Hf (P6/mmm), dilute W solute by ML-DFT-r2SCAN -> ΔH_sol (elemental solute reference) 1.28 eV
Pd (Fm-3m), single lanthanum impurity atom by ML-DFT-r2SCAN -> ΔH_sol (elemental solute reference) -2.61 eV
Re (Im-3m), single zirconium impurity atom by ML-DFT-r2SCAN -> ΔH_sol (elemental solute reference) -0.29 eV
Al (Fm-3m), single chromium impurity atom by ML-DFT-r2SCAN -> ΔH_sol (elemental solute reference) -0.38 eV